A fitted model's guesses for materials that may not exist (not simulated directly)

Task: estimate the ML model of the study of adsorption in HSE06 (starting from r2SCAN+rVV10's structures) result for the (102) ordered Cd<sub>0.75</sub>Zn<sub>0.25</sub>Te surface (I-42m).
Answer: adsorption energy E<sub>ads</sub> of O at the HSE06 level 2.2 eV

Q: What does ML-DFT-r2SCAN give for Ti3V4N8 (Cmce)?
A: The elastic shear modulus is 198 GPa.

Q: What does ML-r2SCAN+rVV10 with HSE06 band edges give for the rutile-type GeO<sub>2</sub>(110)/Hf(0001) interface?
A: The electron injection barrier is 0.3 eV.

Task: estimate the ML-r2SCAN+rVV10 result for amorphous TeGeTaO<sub>x</sub> (Te:Ge:Ta = 57:26:17) (remark: a learned potential made the glass).
Answer: volumetric mass density 5.6 g/cm3

Task: estimate the ML-HSE06 + SOC result for the In<sub>0.0625</sub>Al<sub>0.9375</sub>As–In<sub>0.0625</sub>Al<sub>0.4375</sub>Ga<sub>0.5</sub>Sb heterointerface on a (001) In<sub>0.375</sub>Al<sub>0.625</sub>As substrate (remark: this method failed a lab check).
Answer: band offset CBM(In<sub>0.0625</sub>Al<sub>0.4375</sub>Ga<sub>0.5</sub>Sb) − CBM(In<sub>0.0625</sub>Al<sub>0.9375</sub>As) 0.2 eV

Q: What does ML-r2SCAN+rVV10 give for the (10-10) Mn<sub>2</sub>PdBi<sub>2</sub> surface (P3m1)?
A: The work function Φ is 4.3 eV.

Q: What does ML-HSE06 + SOC give for the Si<sub>0.25</sub>Ge<sub>0.71875</sub>Sn<sub>0.03125</sub>–Al<sub>0.9375</sub>Ga<sub>0.0625</sub>As<sub>0.5625</sub>P<sub>0.4375</sub> heterointerface on a (110) Si<sub>0.78125</sub>Ge<sub>0.21875</sub> substrate (remark: this method failed a lab check)?
A: The band offset VBM(Si<sub>0.25</sub>Ge<sub>0.71875</sub>Sn<sub>0.03125</sub>) − VBM(Al<sub>0.9375</sub>Ga<sub>0.0625</sub>As<sub>0.5625</sub>P<sub>0.4375</sub>) is 1.3 eV.

Q: What does ML-DFT-r2SCAN give for tungsten dissolved at low concentration in Au (Fm-3m)?
A: The ΔH<sub>sol</sub> (elemental solute reference) is 2.4 eV.

Task: estimate the ML-r2SCAN+rVV10 result for KLaO<sub>2</sub>(10-11) [R-3m] on Si(110) [Fd-3m] (remark: this method failed a lab check).
Answer: interface separation energy 1.2 J m⁻²

Q: What does ML-DFT-r2SCAN give for Ba<sub>3</sub>Mg<sub>2</sub>PuO<sub>9</sub> (P-3m1)?
A: The estimated electronic band gap is 0.1 eV.

Q: What does ML-r2SCAN, averaged at 300 K, over all directions give for CdBeS<sub>2</sub> (R3)?
A: The average hole effective mass is 1.0 m_e.

Q: What does ML-r2SCAN+rVV10 with HSE06 band edges give for an Ag(110) [Fm-3m]/ScAlO<sub>3</sub>(100) [Pnma] Schottky contact, fit 3 (remark: this method failed a lab check)?
A: The electron injection barrier is 2.5 eV.

Task: estimate the ML-r2SCAN+rVV10 with HSE06 band edges result for the baddeleyite-type HfO<sub>2</sub>(−111)/Co(0001) interface.
Answer: electron injection barrier 2.1 eV

Q: What does ML-r2SCAN+rVV10 give for Cs<sub>3</sub>ScF<sub>6</sub> (P4/mnc)?
A: The estimated electronic band gap is 7.0 eV.

Task: estimate the ML-DFT-r2SCAN result for ordered Na<sub>2</sub>AuAs<sub>0.5</sub>P<sub>0.5</sub> (Amm2).
Answer: average electron effective mass 0.22 m_e

Q: What does ML-DFT-r2SCAN give for amorphous Si89Sr11 oxide (remark: a learned potential made the glass)?
A: The formation energy E<sub>f</sub> is -3.0 eV atom⁻¹.